Estimated by a model fitted to DFT

compound; theory; remark; work of separation [J/m²]
P43212 SiO2(001) with a Fm-3m ScSe(100) overlayer; ML-predicted r²SCAN+rVV10; this method failed a lab check: work of separation; 2.42